These calculated values have been blurred a little, so none is exact

| Crystal | System | Method | Remark | Result |
|---|---|---|---|---|
| baddeleyite-type HfO2 | Ta_Hf–C_O center | approximate HSE | C_O–Ta_Hf(+7) may not be converged; the host may rearrange around C_O(+6); C_O(+6) may not be converged | complex binding energy for (C_O-Ta_Hf)^+7 from C_O^+6 + Ta_Hf^+1 (> 0 is attractive) -2.37 eV |
| θ-Al2O3 | N_O–N_O center | approximate HSE | - | complex binding energy for (N_O-N_O)^-2 from N_O^-1 + N_O^-1 (> 0 is attractive) -0.63 eV |